Values estimated by a neural network for real and hypothetical materials (not simulated directly).

With ML-HSE06 + spin-orbit coupling, we obtain for the junction between Al0.5625Ga0.4375As0.9375P0.0625 and GaSb0.25As0.75, strained to GaAs0.5625Sb0.4375 (001) (remark: this method failed a lab check) a valence band discontinuity ΔEv (positive if higher in Al0.5625Ga0.4375As0.9375P0.0625) of -0.48 eV. With ML-HSE06 + spin-orbit coupling, we obtain for the junction between In0.3125Ga0.6875As0.75Sb0.25 and GaSb, strained to InP (001) (remark: this method failed a lab check) a valence band discontinuity ΔEv (positive if higher in In0.3125Ga0.6875As0.75Sb0.25) of -0.56 eV. With ML-HSE06 + spin-orbit coupling, we obtain for the junction between Mg0.8125Cd0.1875S and Al0.75In0.25P, strained to InP (001) (remark: this method failed a lab check) a valence band discontinuity ΔEv (positive if higher in Cd0.1875Mg0.8125S) of -1.51 eV. With ML-HSE06 + spin-orbit coupling, we obtain for the junction between In0.0625Al0.9375As0.3125Sb0.6875 and In0.75Al0.25As0.75Sb0.25, strained to InAs (001) (remark: this method failed a lab check) a valence band discontinuity ΔEv (positive if higher in In0.0625Al0.9375As0.3125Sb0.6875) of -0.01 eV. With ML-HSE06 + spin-orbit coupling, we obtain for In0.5Ga0.5As/In0.375Ga0.625As0.9375P0.0625 on GaAs(001) (remark: this method failed a lab check) a valence band discontinuity ΔEv (positive if higher in In0.5Ga0.5As) of 0.06 eV. Calculations on the junction between Al0.375In0.625As and Ga0.125Al0.875Sb, strained to GaSb (110) with ML-HSE06 + spin-orbit coupling (remark: this method failed a lab check) yield a valence band discontinuity ΔEv (positive if higher in In0.625Al0.375As) of -0.38 eV. With ML-HSE06 + spin-orbit coupling, we obtain for the junction between In0.0625Ga0.9375As0.8125Sb0.1875 and Ga0.25Al0.75As, strained to Ge (110) (remark: this method failed a lab check) a valence band discontinuity ΔEv (positive if higher in In0.0625Ga0.9375As0.8125Sb0.1875) of 0.79 eV. Calculations on the junction between GaAs and CdSe, strained to GaAs (001) with ML-HSE06 + spin-orbit coupling (remark: this method failed a lab check) yield a valence band discontinuity ΔEv (positive if higher in GaAs) of 0.58 eV. With ML-HSE06 + spin-orbit coupling, we obtain for the junction between HgSe and Al0.625Ga0.375As0.375Sb0.625, strained to InP (001) (remark: this method failed a lab check) a valence band discontinuity ΔEv (positive if higher in HgSe) of -0.38 eV. Calculations on the junction between Ga0.5625In0.4375As and Cd0.9375Hg0.0625S, strained to InP (110) with ML-HSE06 + spin-orbit coupling (remark: this method failed a lab check) yield a valence band discontinuity ΔEv (positive if higher in In0.4375Ga0.5625As) of 1.33 eV. With ML-HSE06 + spin-orbit coupling, we obtain for the junction between Al0.75In0.25N and Ga0.625In0.375N, strained to ZnO (10−10) (remark: this method failed a lab check) a valence band discontinuity ΔEv (positive if higher in In0.25Al0.75N) of -0.53 eV. Calculations on the junction between AlP0.9375As0.0625 and GaP, strained to AlP (110) with ML-HSE06 + spin-orbit coupling (remark: this method failed a lab check) yield a valence band discontinuity ΔEv (positive if higher in AlAs0.0625P0.9375) of -0.56 eV. With ML-HSE06 + spin-orbit coupling, we obtain for the junction between Cd0.8125Zn0.1875Se and Al0.5In0.5As, strained to InP (001) (remark: this method failed a lab check) a valence band discontinuity ΔEv (positive if higher in Zn0.1875Cd0.8125Se) of -0.53 eV. Calculations on the junction between Ga0.25Al0.75P and GaP, strained to GaAs (110) with ML-HSE06 + spin-orbit coupling (remark: this method failed a lab check) yield a valence band discontinuity ΔEv (positive if higher in Al0.75Ga0.25P) of -0.44 eV. Calculations on the junction between AlSb and In0.125Al0.6875Ga0.1875As0.4375Sb0.5625, strained to GaAs (001) with ML-HSE06 + spin-orbit coupling (remark: this method failed a lab check) yield a valence band discontinuity ΔEv (positive if higher in AlSb) of 0.25 eV. With ML-HSE06 + spin-orbit coupling, we obtain for the junction between Ga0.6875In0.3125As and Al0.625Ga0.375As0.125P0.875, strained to InP (001) (remark: this method failed a lab check) a valence band discontinuity ΔEv (positive if higher in In0.3125Ga0.6875As) of 0.41 eV.